Estimated by a model fitted to DFT

## 4H-SiC, one Sc atom in place of a host Si atom immediately neighbouring Cr substituting for C
ML-predicted HSE06 results
neutral-state association energy: 2.06 eV